A fitted model's guesses for materials that may not exist.

We ran ML-HSE06+SOC on the In0.9375Al0.0625As0.75P0.25/In0.75Al0.125Ga0.125As0.75Sb0.25 interface (substrate: InAs(110)) (remark: this method failed a lab check) and found that its Ec(In0.75Al0.125Ga0.125As0.75Sb0.25) - Ec(In0.9375Al0.0625As0.75P0.25) is 0.11 eV.

We ran ML-r2SCAN with HSE06's shift on amorphous Fe93Zr7 oxynitride with 94% N (remark: a learned potential made the glass; this method failed a lab check) and found that its estimated Tauc-plot optical bandgap is 2.68 eV.

When the (110) surface of BiAlAs2 (I-42d) is calculated with ML-r2SCAN, the VBM depth below vacuum is 4.98 eV.

We ran ML-r2SCAN on CsCa9B5H2O15 (Pmn2_1, no. 31) and found that its mh is 9.0 mₑ.

When a-Te0.47Ge0.41Zr0.12 is calculated with ML-r2SCAN+rVV10 (remark: a learned potential made the glass), the per-atom formation energy is -0.12 eV per atom.

We ran ML-r2SCAN+rVV10 with HSE06 band edges on a trigonal SiO2(10-10)/SrTa2O6(100) heterostructure and found that its Ev(SiO2) - Ev(SrTa2O6) is -0.84 eV.

When KMnCl4 (C2/c) is calculated with ML-r2SCAN, the conduction-band effective mass is 7.2 mₑ.

When MnCo2Ga (P4/nmm, no. 129) is calculated with ML-r2SCAN, the G is 92 GPa.

We ran ML-r2SCAN on Li2CrVSe4 (P2/m, no. 10) and found that its G is 34.2 GPa.

When the (10-11) surface of CaAu6Al4 (P-6m2) is calculated with ML-r2SCAN, the work function φ is 4.11 eV.

We ran ML-r2SCAN on the (10-11) surface of SbPd2S3 (P-3m1, no. 164) and found that its surface formation energy is 0.40 J m⁻².

We ran ML-r2SCAN on Ca4Al3Ge (Pmm2, no. 25) and found that its incompressibility is 39.7 GPa.

We ran ML-r2SCAN on NiAl on β-Ga2O3(-201) and found that its interface energy per unit area is -1.74 J m⁻².

We ran ML-r2SCAN+rVV10 on a-Te0.47S0.3Ga0.23 (remark: a learned potential made the glass) and found that its modulus of elasticity is 25.4 GPa.

We ran ML-r2SCAN on Co2CuPt4 (P4/mmm, no. 123) and found that its incompressibility is 225 GPa.

When a TaPt3/GaN(10-10) stack is calculated with ML-r2SCAN, the interface energy per unit area is 1.62 J m⁻².

When ScMn2Mo (P4/m, no. 83) is calculated with ML-r2SCAN, the estimated VBM–CBM gap is 0.00 eV.

When SrF2(111) on a MgAu(111) substrate is calculated with ML-r2SCAN+rVV10 (remark: this method failed a lab check), the separation work is 0.77 J m⁻².

When the (110) surface of Cu4SBr3 (Pmn21) is calculated with ML-r2SCAN+rVV10, the surface formation energy is 0.25 J m⁻².

When a-Mg0.69Si0.17Nb0.14O1.38 is calculated with ML-r2SCAN+rVV10 (remark: a learned potential made the glass), the per-atom formation energy is -2.96 eV per atom.

We ran ML-r2SCAN+rVV10 on RuSbS (Pbca, no. 61) and found that its mh is 1.20 mₑ.

When CsLi2IBrCl (P-4) is calculated with ML-r2SCAN+rVV10, the mh is 2.47 mₑ.

We ran ML-r2SCAN on the (001) surface of Bi2TiSe5 (C2/m) and found that its VBM depth below vacuum is 5.73 eV.

When potassium-site barium in K3Al2As3 (P2_1/m, no. 11) is calculated with ML-r2SCAN+rVV10 with HSE06 band edges (remark: further charges may be stable), the (+1/0) CTL above the VBM is 2.00 eV.